Machine-learning estimates, not calculations

[estimated HSE06 hybrid DFT] monoclinic gallium(III) oxide, Be_Ga–Mo_Ga center: binding energy E_b for Be_Ga^-1 + Mo_Ga^0 → (Be_Ga–Mo_Ga)^-1 (energy released on pairing) = 0.09 eV
[surrogate HSE06 hybrid DFT] bixbyite In2O3 in Ia-3, F on O's site next to Re on In's site (remark: shallow levels aren't counted): (+5/+4) thermodynamic transition level below the conduction band edge = 1.61 eV
[ML-predicted HSE06 hybrid DFT] zinc blende gallium arsenide, N_As–Co_i center: binding energy E_b for E_F at the CBM (energy released on pairing) = 0.16 eV
[ML-predicted HSE06 hybrid DFT] monoclinic ZrO2 in P21/c, As on O's site next to O on Zr's site: binding energy E_b for As_O^-1 + O_Zr^0 → (As_O–O_Zr)^-1 (energy released on pairing) = 2.44 eV
[ML-estimated HSE06 hybrid DFT] diamond-cubic silicon in No. 227, Si-vacancy-assisted migration of Si-site I, 2+ charge state: migration barrier = 2.02 eV
[estimated HSE06 hybrid DFT] wurtzite aluminum nitride, Nb_Al–Sc_Al center (remark: shallow levels aren't counted): (0/-1) thermodynamic transition level below the conduction band edge = 0.48 eV
[ML-HSE06 hybrid DFT] 4H-silicon carbide, Mg_C–Mo_Si center: binding energy E_b for Mg_C^0 + Mo_Si^+1 → (Mg_C–Mo_Si)^+1 (energy released on pairing) = 2.07 eV
[surrogate HSE06 hybrid DFT] HfO2 in Pca21, Cu on Hf's site next to a vacancy of O (remark: shallow levels aren't counted): (+1/0) thermodynamic transition level above the valence band edge = 1.49 eV
[surrogate r2SCAN meta-GGA] zinc blende gallium antimonide in No. 216, Ga-vacancy-assisted migration of Ga-site Ti, 1+ charge state: migration barrier = 1.72 eV
[ML-estimated r2SCAN meta-GGA] Al2O3 in C2/m, N migration by the interstitial mechanism, θ-phase, charge +1: migration barrier = 1.56 eV
[surrogate HSE06 hybrid DFT] BN in F-43m, As on N's site next to N on B's site: binding energy E_b for neutral pair from neutral constituents (energy released on pairing) = 2.04 eV
[ML-HSE06 hybrid DFT] rutile titanium dioxide, Be_Ti–Mo_Ti center (remark: shallow levels aren't counted): (+3/+2) thermodynamic transition level above the valence band edge = 0.25 eV
[ML-predicted HSE06 hybrid DFT] wurtzite zinc oxide in No. 186, Be_Zn–H_i center: binding energy E_b for E_F at midgap (energy released on pairing) = 0.42 eV
[ML-predicted HSE06 hybrid DFT] α-germanium, Te_Ge–V_Ge center (remark: shallow levels aren't counted): (-1/-2) thermodynamic transition level above the valence band edge = 0.43 eV
[surrogate HSE06 hybrid DFT] zinc blende ZnTe in No. 216, Zn-vacancy-assisted migration of Zn-site B, 1- charge state: migration barrier = 1.92 eV
[estimated r2SCAN meta-GGA] α-quartz silica in No. 154, Fe_i diffusion, 3+ charge state: migration barrier = 0.23 eV
[ML-predicted HSE06 hybrid DFT] zircon-type hafnium silicate, Be_Hf–Mo_Hf center (remark: shallow levels aren't counted): (-3/-4) thermodynamic transition level below the conduction band edge = 0.31 eV
[surrogate HSE06 hybrid DFT] HZO in No. 7, K_Zr–Mg_Zr center, ordered alloy (remark: shallow levels aren't counted): (0/-1) thermodynamic transition level above the valence band edge = 1.21 eV
[surrogate HSE06 hybrid DFT] zinc blende gallium phosphide in No. 216, Co_i diffusion, 1+ charge state: migration barrier = 0.71 eV
[estimated HSE06 hybrid DFT] zinc blende cadmium telluride, Li_Cd–V_Te center (remark: shallow levels aren't counted): (+1/-1) thermodynamic transition level below the conduction band edge = 0.14 eV
[ML-estimated r2SCAN meta-GGA] rutile tin dioxide in No. 136, Sb_i diffusion, 1+ charge state: migration barrier = 0.69 eV
[ML-predicted HSE06 hybrid DFT] rutile GeO2 in P42/mnm, C on O's site next to Na on Ge's site (remark: shallow levels aren't counted): (+3/+2) thermodynamic transition level above the valence band edge = 1.65 eV
[ML-HSE06 hybrid DFT] 2H-WS2 in P63/mmc, Li on W's site next to Mn on W's site: binding energy E_b for Li_W^-1 + Mn_W^0 → (Li_W–Mn_W)^-1 (energy released on pairing) = 1.07 eV
[ML-HSE06 hybrid DFT] B1 magnesium oxide, Re_Mg–N_i center: binding energy E_b for E_F at the CBM (energy released on pairing) = 0.47 eV